* WSi2N4 monolayer on an IrO2 (110) electrode: ML-r2SCAN+rVV10 unrelaxed W_sep 0.5 J/m2
* ScAlGe3O9 in P-1, #2: ML-r2SCAN optical permittivity ε_opt 3.9